Estimates for ideal, clean interfaces

Task: estimate the estimated r²SCAN+rVV10 result for monoclinic TaS3(10-1)/MAX-phase Zr2InN(10-10).
Answer: W_sep 1.48 J/m^2

Q: What does estimated r²SCAN+rVV10 give for Al(001) on a NbN(001) (rock salt structure) substrate (remark: this method has passed no lab check, and failed one on pairs that react)?
A: The W_sep is 1.69 J/m^2.